Estimated by a model fitted to DFT

beta-Ga<sub>2</sub>O<sub>3</sub>, molybdenum–sodium complex (Mo<sub>Ga</sub>–Na<sub>i</sub>) / surrogate HSE06 / E<sub>b</sub> for (Mo<sub>Ga</sub>–Na<sub>i</sub>)<sup>2+</sup> from Mo<sub>Ga</sub><sup>+</sup> + Na<sub>i</sub><sup>+</sup> (positive means attraction) -0.33 eV